Estimated by a model fitted to DFT

{"compound": "ZrN(100) [Fm3̄m]/CaCl₂(010) [Pnnm] junction", "method": "ML-estimated r2SCAN+rVV10", "remark": "this method failed a lab check: work of separation", "work of separation [J/m²]": 0.49}